1. LaScO₃(001) with a Cu(111) overlayer: ML-r2SCAN+rVV10 with HSE06 band edges Schottky barrier to the conduction band 2.49 eV
2. Ni(001) on BaWO4(001) (scheelite structure): ML-r2SCAN+rVV10 with HSE06 band edges Schottky barrier to the conduction band 1.96 eV
3. V₂O₅(001) with a Pt(111) overlayer: ML-r2SCAN+rVV10 with HSE06 band edges Schottky barrier to the conduction band 0.50 eV
4. Sr(111) on NaCl(110) (rock salt structure): ML-r2SCAN+rVV10 with HSE06 band edges Schottky barrier to the conduction band 1.02 eV
5. KCl(110) with a Pd(001) overlayer: ML-r2SCAN+rVV10 with HSE06 band edges Schottky barrier to the conduction band 2.85 eV
6. Hf-terminated SrHfO₃(010) with a Zn(0001) overlayer: ML-r2SCAN+rVV10 with HSE06 band edges Schottky barrier to the conduction band 2.39 eV
7. Ca-terminated CaTiO₃(010) with a CuAu(101) overlayer: ML-r2SCAN+rVV10 with HSE06 band edges Schottky barrier to the conduction band 1.47 eV
8. Sr(111) on Si3N4(10−10) (β-silicon nitride structure): ML-r2SCAN+rVV10 with HSE06 band edges Schottky barrier to the conduction band 3.12 eV
9. Co(0001) on MgWO4(010) (wolframite structure): ML-r2SCAN+rVV10 with HSE06 band edges Schottky barrier to the conduction band 0.75 eV
10. baddeleyite-structured ZrO₂(1̄11) with a CuZn(110) overlayer: ML-r2SCAN+rVV10 with HSE06 band edges Schottky barrier to the conduction band 1.48 eV
11. LaAlO₃(101̄0) with a Be(0001) overlayer: ML-r2SCAN+rVV10 with HSE06 band edges Schottky barrier to the conduction band 1.99 eV
12. Al(001) on Hf-ended SrHfO3(010) (orthorhombic perovskite structure): ML-r2SCAN+rVV10 with HSE06 band edges Schottky barrier to the conduction band 1.74 eV
13. YF₃(001) with a Fe(110) overlayer: ML-r2SCAN+rVV10 with HSE06 band edges Schottky barrier to the conduction band 3.90 eV
14. BAs(110) with a Cu(001) overlayer: ML-r2SCAN+rVV10 with HSE06 band edges Schottky barrier to the conduction band 1.50 eV
15. CuZn(110) on YTaO4(010) (M′-fergusonite structure): ML-r2SCAN+rVV10 with HSE06 band edges Schottky barrier to the conduction band 1.19 eV
16. YVO₄(110) with a Ca(111) overlayer: ML-r2SCAN+rVV10 with HSE06 band edges Schottky barrier to the conduction band 0.26 eV